crystalline Ir3FeN4 on amorphous HfO2
functional: ML-r²SCAN
remark: a learned potential made the glass
work of separation with slabs frozen at the interface geometry: 1.95 J m⁻²

amorphous ZrO2 with a MgNi overlayer
functional: ML-r²SCAN
remark: a learned potential made the glass
work of separation with slabs frozen at the interface geometry: 2.06 J m⁻²